Approximate values from a learned model:

When a-SiO<sub>2</sub>/(Sm,Bi)O<sub>x</sub>/a-HfO<sub>2</sub> (Sm:Bi = 75:25 in the interlayer) is calculated with ML-r2SCAN (remark: a learned potential made the glass; this method failed a lab check; the HfO2 is largely crystalline), the ΔV<sub>th</sub> is -0.60 V.

We ran ML-r2SCAN on a-SiO<sub>2</sub>/(Sn,In)O<sub>x</sub>/a-HfO<sub>2</sub> (Sn:In = 50:50 in the interlayer) (remark: a learned potential made the glass; this method failed a lab check; the HfO2 is largely crystalline) and found that its ΔV<sub>th</sub> is -0.08 V.

We ran ML-r2SCAN on a-SiO<sub>2</sub>/(Lu,P)O<sub>x</sub>/a-HfO<sub>2</sub> (Lu:P = 75:25 in the interlayer) (remark: a learned potential made the glass; this method failed a lab check; the HfO2 is largely crystalline) and found that its ΔV<sub>th</sub> is -0.25 V.

When a-SiO<sub>2</sub>/(Gd,Pr)O<sub>x</sub>/a-HfO<sub>2</sub> (Gd:Pr = 50:50 in the interlayer) is calculated with ML-r2SCAN (remark: a learned potential made the glass; this method failed a lab check; the HfO2 is largely crystalline), the ΔV<sub>th</sub> is -0.54 V.